1. Ba₂AgIrPt (Imm2): ML-DFT (r2SCAN) heat of formation -0.43 eV/atom
2. BiPS4 (C2/m): ML-r2SCAN+rVV10 predicted band gap E_g 1.58 eV